Machine-learning estimates, not calculations

ML-estimated DFT (r2SCAN) run on SiC (F-43m), Nb migration by the interstitial mechanism, 3C, charge 0 finished: migration barrier = 1.77 eV